Formula  Symmetry  Case  Method  Remark  Transition level above valence band (0/-1) [eV]
Zn2HfO4  #12  Ti incorporated on the Hf sublattice  ML-r2SCAN with HSE06 band edges  further charges may be stable  3.8
Zn2SnSiP4  #82  Nb incorporated on the Si sublattice  ML-HSE06  further charges may be stable  1.4
Zn8GaFe3N4O8  P2  N on O's site  ML-HSE06  further charges may be stable  0.7
MgZnS2  P3m1  Pt on Zn's site  ML-r2SCAN+rVV10 with HSE06 band edges  further charges may be stable  2.4
ZrW2O8  #198  Nb incorporated on the Zr sublattice  ML-HSE06  further charges may be stable  4.5
InAl2Sb3  #9  Ag incorporated on the Al sublattice  ML-r2SCAN+rVV10 with HSE06 band edges  further charges may be stable  0.1
Au2(SO3)2(SO4)  Cmc21  Ho on Au's site  ML-DD-RSH-CAM  further charges may be stable; 4f levels left out  3.8
SiS2  #137  vacant S site  ML-DD-RSH-CAM  further charges may be stable  2.5
TiO2  Pbcn  Al on Ti's site  ML-HSE06  further charges may be stable  0.7
Sr2YN2F  #62  vacant F site  ML-HSE06  further charges may be stable  2.2
AcBr3  #176  vacant Br site  ML-r2SCAN+rVV10 with HSE06 band edges  further charges may be stable  4.7
ZnCd3B2Sb2P8  #1  Zn on the Sb site  ML-r2SCAN with HSE06 band edges  further charges may be stable  0.2